Estimates for ideal, clean interfaces

Calculations on Pmmn Ag3Sn(100) on Fd-3m ZnRh2O4(111) with estimated r2SCAN+rVV10 (remark: this method failed a lab check: work of separation) yield a work of separation of 1.8 J/m².
Calculations on TiC(100)/SrMg$_{2}$Bi$_{2}$(10-11) with estimated r2SCAN+rVV10 (remark: this method failed a lab check: work of separation) yield a work of separation of 0.84 J/m².
Calculations on Ti$_{3}$AlC(111)/V$_{6}$C$_{5}$(0001) with estimated r2SCAN+rVV10 yield a work of separation of 5.95 J/m².
With estimated r2SCAN+rVV10, we obtain for I-42m V3S(110) on P21/c La2SiO5(010) (remark: this method failed a lab check: work of separation) a work of separation of 1.46 J/m².
Calculations on Cs$_{2}$TeBr$_{6}$(100)/orthorhombic BaTiO$_{3}$(100) with estimated r2SCAN+rVV10 yield a work of separation of 0.21 J/m².
With estimated r2SCAN+rVV10, we obtain for Pm-3m Ti3InN(100) on Pm-3m ScAl3(111) a work of separation of 2.71 J/m².
With estimated r2SCAN+rVV10, we obtain for Fd-3m ScNi2(111) on Pm-3m MgAg(111) a work of separation of 3.26 J/m².
Calculations on Rh$_{2}$P(111)/TbZn(111) with estimated r2SCAN+rVV10 yield a work of separation of 3.23 J/m².
Calculations on Pm-3m TiRu(110) on R-3m RbLaS2(0001) with estimated r2SCAN+rVV10 (remark: this method failed a lab check: work of separation) yield a work of separation of 0.35 J/m².
With estimated r2SCAN+rVV10, we obtain for RuAl(110) on a rutile-type SiO$_{2}$(100) substrate (remark: this method failed a lab check: a work of adhesion's change between two substrates) a work of separation of 0.5 J/m².
With estimated r2SCAN+rVV10, we obtain for P63mc AlN(10-10) on P21/c SrBiO3(011) a work of separation of 2.37 J/m².
Calculations on R-3m MoB2(10-11) on P63/mmc Mo2GaC(0001) with estimated r2SCAN+rVV10 yield a work of separation of 5.84 J/m².
Calculations on P-3m1 La2O3(0001) on P63/mmc BN(0001) with estimated r2SCAN+rVV10 yield a work of separation of 0.34 J/m².
Calculations on TiSi(001)/NaI(110) with estimated r2SCAN+rVV10 (remark: this method failed a lab check: work of separation) yield a work of separation of 0.77 J/m².
Calculations on Bi$_{2}$Ru$_{2}$O$_{7}$(111)/Pb(111) with estimated r2SCAN+rVV10 yield a work of separation of 1.32 J/m².
With estimated r2SCAN+rVV10, we obtain for TiSe(10-10)/K$_{2}$Se$_{3}$(010) (remark: this method failed a lab check: work of separation) a work of separation of 1.46 J/m².
With estimated r2SCAN+rVV10, we obtain for Zr$_{2}$InN(0001)/YCo$_{5}$(0001) a work of separation of 4.66 J/m².
Calculations on Sr$_{2}$NI(0001)/trigonal La$_{2}$O$_{3}$(01-11) with estimated r2SCAN+rVV10 yield a work of separation of 0.38 J/m².
Calculations on ZrRu(100)/ThOTe(001) with estimated r2SCAN+rVV10 (remark: this method failed a lab check: work of separation) yield a work of separation of 1.66 J/m².
Calculations on Pm-3m NbO(100) on P6/mmm YSi2(10-11) with estimated r2SCAN+rVV10 yield a work of separation of 2.39 J/m².
Calculations on Rh(111) on ZrO2(110) (polar orthorhombic hafnia structure) with estimated r2SCAN+rVV10 (remark: this method failed a lab check: a work of adhesion's change between two substrates) yield a work of separation of 1.81 J/m².
Calculations on Cu(001) on an OsB$_{2}$(110) substrate with estimated r2SCAN+rVV10 (remark: this method has passed no lab check, and failed one on pairs that react) yield a work of separation of 3.45 J/m².
Calculations on WC(10-11)/PrBr$_{3}$(10-10) with estimated r2SCAN+rVV10 (remark: this method failed a lab check: work of separation) yield a work of separation of 0.86 J/m².
With estimated r2SCAN+rVV10, we obtain for I4/mcm Ir3Si(101) on I4/mmm In(110) a work of separation of 2.77 J/m².
Calculations on Ta$_{4}$N$_{5}$(100)/Ir(111) with estimated r2SCAN+rVV10 yield a work of separation of 3.8 J/m².
Calculations on CuMnAs(100)/CaIr$_{2}$P$_{2}$(10-10) with estimated r2SCAN+rVV10 (remark: this method failed a lab check: work of separation) yield a work of separation of 1.93 J/m².
Calculations on Pd$_{2}$Ge(10-10)/Zr$_{3}$Al$_{3}$C$_{5}$(0001) with estimated r2SCAN+rVV10 yield a work of separation of 3.04 J/m².
Calculations on HgCdTe$_{2}$(100) [zincblende (110)]/Si(100) with estimated r2SCAN+rVV10 yield a work of separation of 1.41 J/m².
Calculations on Fm-3m PrH2(111) on P63/mmc RhTe(10-11) with estimated r2SCAN+rVV10 yield a work of separation of 2.12 J/m².
Calculations on I4/m Hf5Te4(110) on P63/mmc Be(0001) with estimated r2SCAN+rVV10 yield a work of separation of 1.23 J/m².
Calculations on CrSi$_{2}$(10-10)/AlSb(110) with estimated r2SCAN+rVV10 yield a work of separation of 1.99 J/m².
With estimated r2SCAN+rVV10, we obtain for Ti$_{3}$InN(100)/Pt$_{2}$Si(100) a work of separation of 3.4 J/m².